Approximate values from a learned model

Calculations on Na2Li2MgZnO4 (No. 156) with ML-DFT-r2SCAN yield a modulus of rigidity of 45.2 GPa.